These calculated values have been blurred a little, so none is exact.

Method: approximate r2SCAN with HSE06 band edges; property: Schottky barrier Φ_p; structure: Bi on InGaP2 (110) (remark: this method failed a lab check: a barrier's change between two contacts on one III–V crystal; this method failed a lab check: a barrier's change between two nitrides or other such compounds on Si or Ge); value: about 0.58 eV.
The approximate r2SCAN+rVV10 result for the W_sep of Fm-3m Co(111) on P6/mmm YGa2(0001) is about 3.24 J m⁻².
[approximate r2SCAN+rVV10 with HSE06 band edges] The CBO (RuTe2 − SrTe) for Pa-3 RuTe2(100) on Fm-3m SrTe(100) is about -1.3 eV.
The binding energy (neutral defects, positive if bound) obtained with approximate HSE06 for Ti on Mo's site next to a vacancy of S in 2H-MoS2 (P63/mmc) is about 0.89 eV.
Within the approximate r2SCAN approximation, the highest saddle-point energy for solute jumps for the Sb–vacancy pair moving on the Ge sublattice in cubic germanium (Fd-3m, diamond-cubic, -2 charge state, unpaired electrons: 1) (remark: At the lowest form or the saddle a carrier is only weakly bound, and spreads over much of the supercell; The program warned of excitonic_instability at the lowest form or on the highest hop, so an electronic state may not be the lowest) takes the value 0.50 eV.
Here the interfacial segregation energy relative to bulk Si0.5Ge0.5 for Na as an interstitial at the interface of Si0.5Ge0.5 on Ge(001) (1.55×10¹⁴ per cm²) (remark: the alloy is an ordered stand-in) is given by approximate HSE06 as 0.00 eV.
In approximate HSE06, the binding energy (neutral defects, positive if bound) associated with a Fe–In defect pair (Fe_Ga–In_Ga) in wurtzite gallium nitride is 0.0 eV.
The value we adopt for the approximate HSE06 migration barrier for 3D diffusion of the Ca–vacancy pair moving on the Zn sublattice in cubic zinc telluride (F-43m, zinc-blende, -2 charge state) is 1.87 eV.
This section concerns P4/nmm LaCuOSe(100) on Pnma LaAsTe(001), whose CBO (LaCuOSe − LaAsTe) in approximate r2SCAN+rVV10 with HSE06 band edges is 1.39 eV.
Using approximate HSE06, we find that the E(dopant in In0.5Al0.5P) − E(dopant in In0.5Ga0.5P) for the In0.5Al0.5P/In0.5Ga0.5P(001) heterojunction with an interfacial F interstitial (incorporated dose: 1.55x10^14 at/cm2) is about -0.62 eV.
Modelling W substituting for Hf (W_Hf) in orthorhombic hafnium oxide (Pca21) with approximate HSE06, one finds that the ε(-1/0) − E_v is 5.0 eV.
In the approximate r2SCAN+rVV10 description of ZnSiO3 (100)/Sr3P2O8 (0001), the W_sep is about 1.53 J m⁻².
Approximate HSE06 | Ca on Ga's site next to In on Ga's site in wurtzite GaN (P63mc) | binding energy (E_F at midgap, positive if bound) | about -0.1 eV
Approximate PBE0 ε(-4/-2) − E_v for F on O's site next to P on Si's site in Si2N2O (Cmc21) (remark: some electrons of F_O–P_Si(-4) may be the host's own; F_O–P_Si(-4) may not be converged): about 6.4 eV.
